Machine-learning estimates, not calculations

formula  space group  system  functional  remark  result
rock-salt MgO  -  Sn on the Mg site beside Sn substituting for Mg  ML-HSE06  shallow levels aren't counted  transition level above valence band (+2/0) 4.52 eV
zincite (ZnO)  -  extra, interstitial Cu atom beside a Ga atom occupying a Zn site  estimated HSE06  shallow levels aren't counted  +3/+2 ionization level above the VBM 0.35 eV
hafnon (HfSiO4)  -  single In atom replacing Si with the Cu interstitial as its nearest neighbour  ML-HSE06  shallow levels aren't counted  0/-2 charge-state transition energy above the VBM 5.96 eV
baddeleyite-type HfO2  -  nearest-neighbor pair of interstitial Li and As substituting for Hf  surrogate HSE06  shallow levels aren't counted  thermodynamic charge transition level (0/-2) from the valence band 4.41 eV
diamond  -  N on C's site next to Si on C's site  surrogate HSE06  shallow levels aren't counted  0/-1 charge-state transition energy above the VBM 4.3 eV
zinc-blende GaAs  -  complex of substitutional carbon on the arsenic sublattice and a Ga_As substitution  ML-HSE06  shallow levels aren't counted  0/-1 ionization level above the VBM 0.44 eV
α-Al2O3  R-3c  F_O-Fe_Al complex  surrogate HSE06  shallow levels aren't counted  E(0/-1) − E_VBM 6.82 eV
wurtzite AlN  P63mc  complex of iron in place of one aluminum atom and a vacant nitrogen site  surrogate HSE06  shallow levels aren't counted  +3/+2 level relative to the VBM 0.39 eV
cubic BAs  F-43m  F_As-N_As pair  ML-HSE06  shallow levels aren't counted  transition level above valence band (+1/0) 0.81 eV
4H-SiC  P63mc  single F atom replacing C in the first coordination shell of Na at an interstitial site  estimated HSE06  shallow levels aren't counted  transition level above valence band (+3/+2) 0.35 eV
2H-MoS2  P63/mmc  N on S's site next to a vacancy of S  surrogate HSE06  shallow levels aren't counted  ε(+1/0) referenced to the valence band edge 0.25 eV
α-quartz SiO2  P3221  complex of Ca substituting for Si and a Ge_Si substitution  surrogate HSE06  shallow levels aren't counted  thermodynamic charge transition level (0/-1) from the valence band 2.53 eV
β-Si3N4  P63/m  single Ta atom replacing Si adjacent to B occupying one Si site  estimated HSE06  shallow levels aren't counted  0/-1 ionization level above the VBM 4.32 eV
zircon-type ZrSiO4  -  first-neighbour pair formed by Hf occupying one Si site and Mg on the Zr sublattice  estimated HSE06  shallow levels aren't counted  +1/0 charge-state transition energy above the VBM 0.46 eV
β-Ga2O3  -  Sr on Ga's site next to Ti on Ga's site  ML-estimated HSE06  shallow levels aren't counted  E(0/-1) − E_VBM 4.17 eV
zinc-blende InP  -  extra, interstitial Co atom beside As in place of one P atom  ML-predicted HSE06  shallow levels aren't counted  +2/+1 level, VBM-referenced 0.24 eV
wurtzite GaN  P63mc  nearest-neighbor pair of a Cl_i interstitial and tungsten on the gallium site  ML-predicted HSE06  shallow levels aren't counted  location of ε(+1/0) above the valence band edge 2.41 eV
hexagonal La2O3  -  single K interstitial paired with Fe occupying one La site at nearest-neighbour distance  ML-HSE06  shallow levels aren't counted  ε(-1/-2) − E_V 4.55 eV
anatase TiO2  -  complex of Al in place of one Ti atom and substitutional Na on the Ti sublattice  surrogate HSE06  shallow levels aren't counted  ε(0/-1) above the valence band maximum 1.18 eV
bulk 2H-WSe2  -  K on W's site next to La on W's site  ML-predicted HSE06  shallow levels aren't counted  thermodynamic charge transition level (0/-2) from the valence band 0.74 eV
InGaZnO4  P2/m  La on In's site next to interstitial F, an ordered alloy  surrogate HSE06  shallow levels aren't counted  +1/0 charge-state transition energy above the VBM 0.47 eV
Si2N2O  Cmc21  Li_Si-Cu_i complex  surrogate HSE06  shallow levels aren't counted  (+2/+1) level measured from the valence band maximum 0.1 eV
sphalerite ZnSe  -  magnesium in place of one zinc atom next to substitutional titanium on the zinc sublattice  ML-predicted HSE06  shallow levels aren't counted  energy of the +1/0 transition above the valence band top 1.61 eV
HfZrO4  Pc  Hf_Zr-O_i pair, an ordered alloy  ML-estimated HSE06  shallow levels aren't counted  transition level above valence band (-2/-4) 5.41 eV